Learned estimates of DFT results (not simulated directly):

| compound | symmetry | case | method | remark | result |
|---|---|---|---|---|---|
| Bi$_3$Mn$_2$Fe$_4$ | P$\bar{1}$, triclinic | - | ML-DFT-r2SCAN | - | G 23.4 GPa |
| ordered Ba$_{0.5}$Sr$_{0.5}$Lu$_2$O$_4$ | Pnma, orthorhombic | - | ML-DFT-r2SCAN | without LO-TO splitting | top zone-centre optical mode 638 cm^-1 |
| CaPbO$_2$S | P4mm, tetragonal | - | ML-DFT-r2SCAN | - | ε$_s$ 14.7 |
| Tb2ZrMo2S8O3 | P-1 | Al on Zr's site | ML-r²SCAN+rVV10 with HSE06 band edges | further charges may be stable; 4f levels left out | ε(0/-) − E$_v$ 0.53 eV |
| CaCoRuGe$_2$ | I$\bar{4}$m2, tetragonal | - | ML-DFT-r2SCAN | - | plasma frequency ω$_p$ 3.25 eV |
| Mg2SnSiAs4 | I-4 | Na on Sn's site, in the growth that favours it most | ML-r²SCAN+rVV10 with HSE06 band edges | further charges may be stable | defect formation enthalpy with the Fermi energy at midgap 2.49 eV |
| SrSe (strontium monoselenide) | Fm$\bar{3}$m, cubic | (110) facet, from the bulk band edges | ML-DFT-HSE06 | - | E$_{vac}$ − E$_{VBM}$ 5.09 eV |
| Fe4Ni3CoSi16 | P4/mmm | - | ML-r²SCAN, quasi-harmonic to first order | - | mean linear thermal expansion coefficient at room temperature from r2SCAN 8.2 ×10⁻⁶ K⁻¹ |